Estimates for ideal, clean interfaces

[ML-r2SCAN+rVV10] orthorhombic ZrGe2(001)/tetragonal CuAu(101): W_sep = 2.11 J/m2
[ML-r2SCAN+rVV10] tetragonal Ta5Ge3(101)/monoclinic MoO2(100): W_sep = 2.58 J/m2
[ML-r2SCAN+rVV10] cubic TiPtGe(110)/γ-Sr2GeSe4(100): W_sep = 1.13 J/m2
[ML-r2SCAN+rVV10] Pm-3m ZrRu(110) on R-3m CuCrO2(1-102) (remark: this method failed a lab check: work of separation): W_sep = 2.4 J/m2